Machine-learning estimates (not simulated directly).

compound	functional	remark	W_sep [J/m2]
bilayer Ga2Se5 (space group 15)	ML-r²SCAN+rVV10	this method failed a lab check	0.282
two-layer PdI2O6	ML-r²SCAN+rVV10	this method failed a lab check	0.803
two-layer Au2Cl	ML-r²SCAN+rVV10	this method failed a lab check	0.376
two-layer CaCl2(H2O)2	ML-r²SCAN+rVV10	this method failed a lab check	0.410
two-layer CuS2Br	ML-r²SCAN+rVV10	this method failed a lab check	0.271
two-layer NbSiTe	ML-r²SCAN+rVV10	this method failed a lab check	0.403
two-layer SiP2S6	ML-r²SCAN+rVV10	this method failed a lab check	0.259
two-layer VPd2Te2	ML-r²SCAN+rVV10	this method failed a lab check	0.425
two-layer Pb5S2I6	ML-r²SCAN+rVV10	this method failed a lab check	0.220
two-layer LaS3	ML-r²SCAN+rVV10	this method failed a lab check	0.303
bilayer ScO(OH)	ML-r²SCAN+rVV10	this method failed a lab check	0.713
bilayer Mo6BaTe6	ML-r²SCAN+rVV10	this method failed a lab check	0.343
two-layer V2Si4O11	ML-r²SCAN+rVV10	this method failed a lab check	0.306
bilayer Mn2TlTe3	ML-r²SCAN+rVV10	this method failed a lab check	0.375
two-layer MgCl2	ML-r²SCAN+rVV10	this method failed a lab check	0.168
two-layer LiCoH3I	ML-r²SCAN+rVV10	this method failed a lab check	0.266
two-layer CrBr3	ML-r²SCAN+rVV10	this method failed a lab check	0.202
two-layer CoI2	ML-r²SCAN+rVV10	this method failed a lab check	0.217
bilayer TiSiTe	ML-r²SCAN+rVV10	this method failed a lab check	0.459
bilayer HfNCl (space group 59)	ML-r²SCAN+rVV10	this method failed a lab check	0.251
two-layer AuSi6N6H4Te2	ML-r²SCAN+rVV10	this method failed a lab check	0.306
two-layer ThTe3	ML-r²SCAN+rVV10	this method failed a lab check	0.294
bilayer NbSe4I	ML-r²SCAN+rVV10	this method failed a lab check	0.269
two-layer TlSiTe3	ML-r²SCAN+rVV10	this method failed a lab check	0.307
two-layer CuBr(OH)	ML-r²SCAN+rVV10	this method failed a lab check	0.389
two-layer bismuth	ML-r²SCAN+rVV10	this method failed a lab check	0.374
bilayer GaSiSe	ML-r²SCAN+rVV10	this method failed a lab check	0.249
bilayer ThTe2Br2	ML-r²SCAN+rVV10	this method failed a lab check	0.229
two-layer GaGeTe3	ML-r²SCAN+rVV10	this method failed a lab check	0.274
bilayer SO2	ML-r²SCAN+rVV10	this method failed a lab check	0.193
two-layer B2S2O9	ML-r²SCAN+rVV10	this method failed a lab check	0.239
two-layer ZnI2	ML-r²SCAN+rVV10	this method failed a lab check	0.189